Estimates, from a fitted model

For each compound: ML-estimated compression modulus [GPa]; ML-estimated thermal conductivity κ [W/m·K]
Al(BrO3)3 is 26.4 2.34
Tl3Sb2Br9 is 16.5 0.350
CuP is 99 18.0
Ge4Ni5 is 154 16.3
CeIrPb5 is 63 11.8
Sm3Mn6B12C2 is 195 11.0
Fe0.6Ga0.4F3 is 29.0 4.71
Er0.6Zr0.4 is 55 9.9
Cd9S2 is 48.0 3.56
Fe3P0.27S0.73 is 140 2.30
Ca3N is 33.2 59
CuFeAsF is 91 4.49
SrVP2O8 is 73 2.46
HgSiN2 is 158 8.0
Rb4ZrTe4 is 12.6 0.60
Er2Os2O7 is 198 3.53